ML-r2SCAN+rVV10 gives monoclinic Zn7Ge14BiSb15 (No. 12) a formation enthalpy of 0.02 eV per atom. ML-r2SCAN+rVV10 gives monoclinic Rb2PbNpS4 (No. 10) an electron effective mass of 8.7 m_0. ML-r2SCAN meta-GGA predicts that an isolated Ni impurity in beta-W has a solution enthalpy referenced to the pure solute element of 0.68 eV. ML-HSE06+SOC gives the junction between Ge0.5625Si0.4375 and Si0.34375Ge0.5625Sn0.09375, (001) orientation, at the in-plane lattice constant of Si0.25Ge0.75 (remark: this method failed a lab check) a conduction band step from Si0.4375Ge0.5625 to Si0.34375Ge0.5625Sn0.09375 of 0.15 eV. ML-HSE06 hybrid DFT predicts that interstitial F in Ba5Sc2Sn2O11F2 (I4/mmm) (remark: further charges may be stable) has an acceptor ionization energy (0/-1) of 0.78 eV. ML-HSE06+SOC gives the junction between Cd0.5625Zn0.4375Se and ZnTe, (001) orientation, at the in-plane lattice constant of Al0.5Ga0.5Sb (remark: this method failed a lab check) a conduction band step from Zn0.4375Cd0.5625Se to ZnTe of 1.14 eV. ML-r2SCAN+rVV10 predicts that LiInSi (P63mc) (temperature: 300) has an isotropic average of the lattice thermal conductivity tensor at 300 K without isotopic disorder (phonon Boltzmann equation, r2SCAN meta-GGA) of 5.5 W m-1 K-1. ML-r2SCAN meta-GGA predicts that the (131) surface plane of monoclinic Na2C2O4N8·3H2O (No. 5) has a surface energy per unit area of 0.19 J m⁻². ML-r2SCAN meta-GGA predicts that Ge-Sb-Se-As glass (26 at.% Sb, 25 at.% Se and 12 at.% As, balance Ge) (remark: a learned potential made the glass) has a static dielectric constant ε0 of 26.5. ML-r2SCAN meta-GGA predicts that orthorhombic AgBi3 (No. 63) has a modulus of elasticity in shear of 11.8 GPa. ML-r2SCAN meta-GGA predicts that crystalline Mo3ZrC4 in contact with a-ZrO2 (remark: a learned potential made the glass; this method failed a lab check) has a metal gate effective work function of 4.05 eV. ML-r2SCAN meta-GGA predicts that In2PtC2 (P-3m1) (remark: without LO-TO splitting) has a highest phonon wavenumber at q = 0 (without LO–TO splitting) of 1277 cm^-1. ML-r2SCAN meta-GGA predicts that MgAlF6 (Fm-3m) (remark: without LO-TO splitting) has a highest phonon wavenumber at q = 0 (without LO–TO splitting) of 628 cm^-1. an ML model of the study of a defect (r2SCAN, against HSE06's band edges) predicts that interstitial arsenic (As_i) in rhombohedral LaInO3 (No. 161) (remark: further charges may be stable) has a defect formation energy for a midgap Fermi level, minimized over the allowed atomic chemical potentials of 3.11 eV. ML-r2SCAN+rVV10 gives the (100) surface plane of monoclinic SiGePt2S5 (No. 14) (from the bulk band edges) an ionization potential (IP) of 5.82 eV. ML-r2SCAN meta-GGA gives the (11-1) surface plane of monoclinic TiPb2O6 (No. 15) (from the bulk band edges) an ionization potential (IP) of 7.32 eV. ML-r2SCAN+rVV10 gives Pnnm Pd2B(101) on I-42d CuInS2(110) (remark: this method failed a lab check) a separation work of 1.36 J m⁻². ML-HSE06+SOC predicts that In0.1875Al0.8125As/In0.75Al0.25P on Ge(110) (remark: this method failed a lab check) has a valence band step from In0.75Al0.25P to In0.1875Al0.8125As of 0.15 eV. ML-r2SCAN meta-GGA gives amorphous SiO2/HfO2 with an oxide layer of 50% Po and 50% Yb (remark: a learned potential made the glass; this method failed a lab check; the HfO2 is largely crystalline) a ΔVth of -0.693 V. ML-r2SCAN meta-GGA predicts that the AlSb(001)–NiAs2 interface has a γ_int of 0.79 J m⁻². ML-r2SCAN+rVV10 gives tetragonal CsZn4P3 (No. 123) an electron effective mass of 0.265 m_0. ML-r2SCAN meta-GGA predicts that crystalline MgNb on amorphous Al2O3 (remark: a learned potential made the glass; this method failed a lab check) has a metal gate effective work function of 3.52 eV. ML-r2SCAN meta-GGA predicts that monoclinic Mg3Sn4AsAu24 (No. 11) has a predicted electronic band gap of 0.00 eV. ML-DFT (PBEsol) gives the (001) surface plane of monoclinic ZrTi2C (No. 10) a WF of 3.73 eV. ML-r2SCAN meta-GGA predicts that monoclinic Be30BaZnO32 (No. 9) has a modulus of elasticity in shear of 137 GPa. ML-r2SCAN+rVV10 gives a neutral selenium vacancy (V_Se) in tetragonal HgMg3Se4 (No. 115) (μ_Se at the Se-rich limit) an E_form of 2.30 eV. ML-DFT-LDA gives the (10-11) surface plane of rhombohedral MgSb4Te4 (No. 166) a surface energy per unit area of 0.46 J m⁻². ML-r2SCAN+rVV10 gives the (110) surface plane of tetragonal NdAsSe (No. 129) a WF of 4.11 eV. ML-r2SCAN+rVV10 gives CoSb2F12 in bilayer form (remark: this method failed a lab check) an interfacial work of separation of 0.295 J m⁻². ML-r2SCAN+rVV10 predicts that (Hf0.81Ti0.14Zr0.05)O2 glass (remark: a learned potential made the glass) has a formation energy of -3.68 eV per atom. ML-r2SCAN+U gives the (010) surface plane of orthorhombic Li3FeF6 a surface energy per unit area of 0.48 J m⁻². ML-r2SCAN meta-GGA predicts that orthorhombic Mn6Zn3Cd5Se16 (No. 43) has a high-frequency dielectric constant ε∞ (r2SCAN) of 7.66.